a-Al₂O₃–InOs interface, with 4.5 interfacial O atoms per nm² by ML-r2SCAN meta-GGA (remark: a learned potential made the glass; this method failed a lab check) → effective work function 4.76 eV
YSnS (P4/nmm, tetragonal) by ML-r2SCAN+rVV10 → plasma frequency 5.45 eV
Sc₂TiFe₂Ru (P3̄m1, trigonal) by ML-r2SCAN meta-GGA → shear modulus 59 GPa
Nb2WSe6 (R3m), (11-20) surface by ML-r2SCAN+rVV10 → surface energy 1.23 J/m2